Calculated results with some random noise added

wurtzite AlN (P63mc), B on Al's site next to interstitial N | approximate HSE06 | E_bind (> 0 is attractive) for B_Al[0] + N_i[+] → (B_Al-N_i)[+]: 0.88 eV
monoclinic ZrO2, Ga-F pair (GaZr–FO) | approximate HSE06 | transition level ε(0/+) measured from the VBM: 0.62 eV
hafnon (HfSiO4), vacancy-vacancy pair (VO–VHf) | approximate HSE06 (remark: v_Hf–v_O(-4) may not be converged) | transition level ε(4-/3-) measured from the VBM: 4.72 eV
h-BN (P6_3/mmc), H-N pair (H_i–N_B) | approximate HSE06 (remark: the host may rearrange around N_B–H_i(-1)) | transition level ε(2-/-) measured from the VBM: 3.85 eV
corundum (Al2O3), Mg-C pair (MgAl–CAl) | approximate HSE06 (remark: C_Al–Mg_Al(-4) has rearranged away from the named sites; the host may rearrange around C_Al–Mg_Al(-4); C_Al–Mg_Al(-4) may not be converged) | transition level ε(4-/2-) measured from the VBM: 6.73 eV
monoclinic HfO2, interstitial C (C_i) diffusion, doubly negative | approximate r²SCAN | energy barrier for migration within the (1 0 0) plane: 1.92 eV
4H-SiC (P63mc), Al on Si's site next to a vacancy of Si | approximate HSE06 (remark: Al_Si–v_Si(0) can rearrange into a lower defect; Al_Si–v_Si can rearrange into a lower defect; v_Si can rearrange into a lower defect) | E_bind (> 0 is attractive) for neutral pair from neutral constituents: 0.7 eV
zinc-blende InP, Zn-Zn pair (ZnIn–ZnIn) | approximate HSE06 (remark: the host may rearrange around Zn_In–Zn_In(0)) | transition level ε(2-/0) measured from the VBM: 0.22 eV
SiGe (F-43m), H migration by the interstitial mechanism, ordered zinc-blende, charge +1 | approximate HSE06 | migration energy (Em) for three-dimensional transport: 1.03 eV
c-Si, C-N pair (C_i–N_Si) | approximate HSE06 | E_bind (> 0 is attractive) for N_Si[-] + C_i[0] → (N_Si-C_i)[-]: 3.6 eV
wurtzite ZnO (P6_3mc), H-vacancy pair (H_i–V_O) | approximate HSE06 (remark: the atom fills the vacancy) | E_bind (> 0 is attractive) for V_O[0] + H_i[+] → (V_O-H_i)[+]: 0.63 eV
zircon-type ZrSiO4, H-vacancy pair (H_i–V_O) | approximate HSE06 | E_bind (> 0 is attractive) for V_O[2+] + H_i[+] → (V_O-H_i)[3+]: -0.29 eV